Machine-learning estimates, not calculations

According to ML-estimated r²SCAN+rVV10, a cubic Sr3SnO(110)/monoclinic SrBi2O4(100) stack (remark: this method failed a lab check: work of separation) has a W_sep of 0.47 J/m^2.
At the ML-estimated r²SCAN+rVV10 level, a monoclinic ZrTe3(10-1)/cubic FeS2(100) stack (remark: this method failed a lab check: work of separation) shows a W_sep of 0.85 J/m^2.
According to ML-estimated r²SCAN+rVV10, a MgCu2-type YPt2(100)/orthorhombic CoGe2(201) stack has a W_sep of 2.5 J/m^2.
At the ML-estimated r²SCAN+rVV10 level, a NaCl-type HgPo(110)/tetragonal BaTiO3(210) stack (remark: this method failed a lab check: work of separation) shows a W_sep of 0.8 J/m^2.
At the ML-estimated r²SCAN+rVV10 level, R-3 MgPSe3(0001) on Pmc21 AlInN2(010) [wurtzite (10-10)] shows a W_sep of 0.52 J/m^2.
At the ML-estimated r²SCAN+rVV10 level, CuZn(110) on LaInO3(100) (orthorhombic perovskite structure) (remark: this method failed a lab check: a work of adhesion's change between two substrates) shows a W_sep of 1.23 J/m^2.
According to ML-estimated r²SCAN+rVV10, TaC(001) with an Ir(111) overlayer (remark: this method has passed no lab check, and failed one on pairs that react) has a W_sep of 3.62 J/m^2.
At the ML-estimated r²SCAN+rVV10 level, a cubic TiN(100)/SiO2(001) (I-42d) stack (remark: this method failed a lab check: work of separation) shows a W_sep of 1.55 J/m^2.